Estimates for ideal, clean interfaces

Task: estimate the estimated r2SCAN+rVV10 result for orthorhombic SrNbO<sub>3</sub> (010) on a trigonal Ba<sub>3</sub>MgNb<sub>2</sub>O<sub>9</sub> (01-11) substrate (remark: this method failed a lab check: work of separation).
Answer: ideal work of separation 2.96 J/m2

Q: What does estimated r2SCAN+rVV10 give for tetragonal Co<sub>2</sub>B (110) on a tetragonal AgLaOS (001) substrate (remark: this method failed a lab check: work of separation)?
A: The ideal work of separation is 2.61 J/m2.